Estimates from a network trained on simulations for possibly hypothetical materials (not calculations).

Task: estimate the ML-r2SCAN result for a (010)-oriented surface of ordered Al0.8Ga0.2N (Cmc2_1).
Answer: surface energy 2.3 J/m²

Task: estimate the ML-HSE06 result for a Li substitutional on Ca (Li_Ca) in Ca2TiSnSi2O10 (P-1) (remark: further charges may be stable).
Answer: transition level above valence band (0/-1) 1.1 eV

Q: What does ML-r2SCAN+rVV10 with HSE06 band edges give for monolayer ZrS3 on TiC(100) (remark: this method failed a lab check)?
A: The electron barrier is 0.1 eV.

Q: What does ML-r2SCAN give for Cd(OAg)2·Ag2O (P31c) (remark: without LO-TO splitting)?
A: The highest zone-center phonon frequency is 518 cm⁻¹.